{"compound": "Hf3NbGaGe7", "space_group": "Imm2", "method": "ML-r2SCAN meta-GGA", "shear modulus [GPa]": 82}
{"compound": "interface between Ir(001) and SrO-terminated SrTiO3(001)", "method": "ML-r2SCAN+rVV10", "remark": "this method failed a lab check", "work of separation (WoS) [J/m^2]": 1.2}
{"compound": "BL SbFe2Te2", "method": "ML-r2SCAN+rVV10", "remark": "this method failed a lab check", "interlayer separation energy [J/m^2]": 0.37}
{"compound": "Ca2TiTa2N5", "space_group": "R3m", "method": "ML-r2SCAN meta-GGA", "compression modulus [GPa]": 223}